Values estimated by a neural network (not calculations):

At the ML-r2SCAN+U level, LiMgS2O8 in P-1, #2 shows a C66 of 28.2 GPa.